Estimated by a model fitted to DFT

Crystal & Functional & Remark & Result \\
\hline
TaB₂(101̄1)/LaZn₅(101̄0) & surrogate r2SCAN+rVV10 & - & interface separation energy 2.5 J m-2 \\
R-3m B13C2(01-12) on Pm-3m TbZn(110) & surrogate r2SCAN+rVV10 & - & interface separation energy 3.5 J m-2 \\
Pt(001)/wurtzite-type ZnO(112̄0) interface & surrogate r2SCAN+rVV10 & this method failed a lab check: a work of adhesion's change between two substrates & work of interfacial separation per unit area 1.7 J m-2 \\
I-42m Cu2CdGeTe4(110) on Immm CsS(101) & surrogate r2SCAN+rVV10 & - & interface separation energy 0.6 J m-2 \\
TaN(101̄1) (P6̄m2)/LaPb₃(110) & surrogate r2SCAN+rVV10 & - & interface separation energy 2.3 J m-2 \\
Hf₃Te₂(001)/WN(0001) & surrogate r2SCAN+rVV10 & - & interface separation energy 1.4 J m-2 \\
Cmcm ZrSi2(021) on Pm-3m YbIn(100) & surrogate r2SCAN+rVV10 & - & interface separation energy 2.2 J m-2 \\
P4/mbm V3B2(110) on P-6m2 MoP(10-11) & surrogate r2SCAN+rVV10 & - & interface separation energy 4.9 J m-2 \\